Surrogate-model predictions

Within surrogate r2SCAN+rVV10, InSb(111)A covered by Te2O5(100) is found to have an interface separation energy of 1.65 J/m². Within surrogate r2SCAN+rVV10, Fd-3m ZnFe2O4(111) on P-3m1 Ba5Ta4O15(0001) is found to have an interface separation energy of 0.39 J/m². Within surrogate r2SCAN+rVV10, BaSnO3(110) covered by Bi2O2Se(101) is found to have an interface separation energy of 0.59 J/m². Cu2ZnSnS4(001) covered by Cs2TeBr6(100) was studied in surrogate r2SCAN+rVV10, where its interface separation energy equals 0.34 J/m². Within surrogate r2SCAN+rVV10, PdHg(101) covered by YZn(111) is found to have an interface separation energy of 2.71 J/m². Within surrogate r2SCAN+rVV10, Ir(110) covered by TaC(100) is found to have an interface separation energy of 3.94 J/m². an Al(111)/SrVO3(110) stack was studied in surrogate r2SCAN+rVV10 (remark: this method has passed no lab check, and failed one on pairs that react), where its work of interfacial separation per unit area equals 1.27 J/m². Within surrogate r2SCAN+rVV10, Mg(10-11) covered by Ta3B2(100) is found to have an interface separation energy of 2.63 J/m².